Estimates for ideal, clean interfaces

compound, functional, remark, work of separation [J/m²]
YCu5 (0001)/MnTiO3 (01-12) interface, ML-r²SCAN+rVV10, this method failed a lab check: work of separation, 1.8
CaS (100)/NdScO3 (101) interface, ML-r²SCAN+rVV10, -, 1.28
HfSi2 (101) (C49 type)/Ca (001) interface, ML-r²SCAN+rVV10, "this method has passed no lab check, and failed one on pairs that react", 1.85
Im-3m W(111) on P4/nmm SrTiN2(001), ML-r²SCAN+rVV10, this method failed a lab check: work of separation, 2.07